Estimates, from a fitted model

Columns: ML-estimated elastic constant C12 [GPa]; ML-estimated heat conductivity [W/(m K)]; ML-estimated incompressibility [GPa]
Er$_{15}$Ga$_9$Co | 37.5 1.2 69
B$_2$Rh | 200 49 260
TaZn$_2$ | 88 21 165
MnCuGa | 75 15 92
P$_7$W$_3$ (Im$\bar{3}$m, #229) | 107 17 217
PbMg$_{0.1}$Sb$_{0.9}$O$_3$ | 64 1.9 85
Co$_{3.04}$Al$_{0.528}$Ge$_{0.352}$Ta$_{0.08}$ | 146 17 187
Sn(WO$_4$)$_2$ (P2$_1$3, #198) | 63 4.2 74